According to ML-r2SCAN+rVV10, a two-layer MgBr₂ slab (remark: this method failed a lab check) has an interlayer separation energy of 0.175 J m-2.

At the ML-r2SCAN+rVV10 level, a two-layer Sr(OH)₂ slab (remark: this method failed a lab check) shows an interlayer separation energy of 0.477 J m-2.

At the ML-r2SCAN+rVV10 level, a two-layer PtF₄ slab (remark: this method failed a lab check) shows an interlayer separation energy of 0.307 J m-2.

At the ML-r2SCAN+rVV10 level, a two-layer TaAsS₄ slab (remark: this method failed a lab check) shows an interlayer separation energy of 0.276 J m-2.

According to ML-r2SCAN+rVV10, a two-layer I₂O₃ slab (remark: this method failed a lab check) has an interlayer separation energy of 0.482 J m-2.

At the ML-r2SCAN+rVV10 level, a two-layer SmAgP₂Se₆ slab (remark: this method failed a lab check) shows an interlayer separation energy of 0.259 J m-2.

According to ML-r2SCAN+rVV10, a two-layer SiH slab (remark: this method failed a lab check) has an interlayer separation energy of 0.155 J m-2.

According to ML-r2SCAN+rVV10, a two-layer CuTe₂I slab (remark: this method failed a lab check) has an interlayer separation energy of 0.301 J m-2.

At the ML-r2SCAN+rVV10 level, bilayer SbFeTe2 (remark: this method failed a lab check) shows an interlayer separation energy of 0.389 J m-2.

At the ML-r2SCAN+rVV10 level, a two-layer RuOI₂ slab (remark: this method failed a lab check) shows an interlayer separation energy of 0.290 J m-2.

At the ML-r2SCAN+rVV10 level, bilayer NiC2P2S2 (remark: this method failed a lab check) shows an interlayer separation energy of 0.288 J m-2.

According to ML-r2SCAN+rVV10, a two-layer NbFeTe₄ slab (remark: this method failed a lab check) has an interlayer separation energy of 0.365 J m-2.